Surrogate-model predictions

Calculations on hexagonal C (0001)/Zr (10-11) with surrogate r2SCAN+rVV10 yield a separation work of 1.79 J/m2.
Calculations on PtGe2 (110)/RhSi (100) with surrogate r2SCAN+rVV10 yield a separation work of 1.8 J/m2.
With surrogate r2SCAN+rVV10, we obtain for YRh2 (111)/ErMg (110) a separation work of 2.97 J/m2.
Calculations on LaMg2 (111)/LaH2 (111) with surrogate r2SCAN+rVV10 yield a separation work of 1.25 J/m2.
Calculations on Pm-3m SmRh(111) on Cmcm Gd3NbO7(111) with surrogate r2SCAN+rVV10 (remark: this method failed a lab check: work of separation) yield a separation work of 1.91 J/m2.
Calculations on HfMo2 (100)/LaCuO3 (10-14) with surrogate r2SCAN+rVV10 yield a separation work of 5.63 J/m2.
Calculations on V3Sn (100)/Ni2B (101) with surrogate r2SCAN+rVV10 yield a separation work of 4.28 J/m2.
With surrogate r2SCAN+rVV10, we obtain for Pt (111)/Ir4Si5 (100) a separation work of 3.53 J/m2.
Calculations on Immm V3B4(001) on Fm-3m HfO2(111) with surrogate r2SCAN+rVV10 (remark: this method failed a lab check: work of separation) yield a separation work of 2.3 J/m2.
With surrogate r2SCAN+rVV10, we obtain for Ni3Sn4 (100)/HfB2 (10-11) a separation work of 3.19 J/m2.
With surrogate r2SCAN+rVV10, we obtain for Os (0001)/InF3 (0001) (remark: this method failed a lab check: work of separation) a separation work of 1.2 J/m2.
With surrogate r2SCAN+rVV10, we obtain for Nb3S4 (10-10)/CaMg2N2 (0001) (remark: this method failed a lab check: work of separation) a separation work of 1.68 J/m2.